Ga2TiF6 [P-3m1], at a temperature of 300 K; ML-r2SCAN+U; κ_lat without phonon-isotope scattering 1.08 W/(m K)
BaPaTaO6 [Aem2], at a temperature of 300 K; ML-r²SCAN; κ_lat without phonon-isotope scattering 2.65 W/(m K)
KNaZnP2O7 [P21/c], at 300 K; ML-r²SCAN; κ_lat without phonon-isotope scattering 0.89 W/(m K)
Mg2ScNbN4 [P2/m]; ML-r²SCAN; direction-averaged phonon thermal conductivity of the isotopically pure crystal at 300 K from the Boltzmann transport equation with r2SCAN 9.8 W/(m K)
RbNaCaLu4O8 [Cmc21], temperature: 300; ML-r²SCAN; direction-averaged phonon thermal conductivity of the isotopically pure crystal at 300 K from the Boltzmann transport equation with r2SCAN 5.3 W/(m K)
Hf2SnO6 [P2/c], at 300 K; ML-r²SCAN; κ_lat without phonon-isotope scattering 9.9 W/(m K)
RuBe3AlB [R3m], temperature: 300; ML-r2SCAN+rVV10; direction-averaged phonon thermal conductivity of the isotopically pure crystal at 300 K from the Boltzmann transport equation with r2SCAN 27.1 W/(m K)
TlAcO3 [P21/m]; ML-r²SCAN; direction-averaged phonon thermal conductivity of the isotopically pure crystal at 300 K from the Boltzmann transport equation with r2SCAN 5.8 W/(m K)
Ba4HfO6 [R-3c], at a temperature of 300 K; ML-r²SCAN; κ_lat without phonon-isotope scattering 2.23 W/(m K)
La3SnO6 [Immm]; ML-r²SCAN; direction-averaged phonon thermal conductivity of the isotopically pure crystal at 300 K from the Boltzmann transport equation with r2SCAN 3.3 W/(m K)
MgZr4O9 [C2/m]; ML-r²SCAN; direction-averaged phonon thermal conductivity of the isotopically pure crystal at 300 K from the Boltzmann transport equation with r2SCAN 6.4 W/(m K)
Cs2MgSnS4 [I-4]; ML-r2SCAN+rVV10; direction-averaged phonon thermal conductivity of the isotopically pure crystal at 300 K from the Boltzmann transport equation with r2SCAN 0.84 W/(m K)
Ca2Pt3O8 [R-3m], at a temperature of 300 K; ML-r²SCAN; κ_lat without phonon-isotope scattering 27.8 W/(m K)
CrGeIrO6 [P42nm], at a temperature of 300 K; ML-r2SCAN+U; κ_lat without phonon-isotope scattering 34 W/(m K)
Ca2Be4Ge2PtO12 [P21], at a temperature of 300 K; ML-r²SCAN; κ_lat without phonon-isotope scattering 3.4 W/(m K)
CaVO(PO4) [C2/c], at a temperature of 300 K; ML-r2SCAN+U; κ_lat without phonon-isotope scattering 3.8 W/(m K)